Values estimated by a neural network for real and hypothetical materials (not calculations)

Compound & Functional & Remark & Result \\
\hline
glassy As$_{39}$S$_{18}$Se$_{43}$ & ML-r2SCAN+D3 & a learned potential made the glass & predicted gap without tail states 1.79 eV \\
glassy Ge$_9$Se$_{57}$Si$_{34}$ & ML-HSE06 & a learned potential made the glass & predicted gap without tail states 2.54 eV \\
glassy Si$_{0.58}$Y$_{0.29}$Ta$_{0.13}$O$_x$N$_y$ (N/(N+O) = 0.05) & ML-HSE06 & a learned potential made the glass & predicted E$_g$ (with band tails) 4.84 eV \\
glassy SiO$_2$-Ta$_2$O$_5$-Sc$_2$O$_3$ (20.6 mol% Ta$_2$O$_5$ and 4.4 mol% Sc$_2$O$_3$, balance SiO$_2$) & ML-r²SCAN & a learned potential made the glass & predicted E$_g$ (with band tails) 3.99 eV \\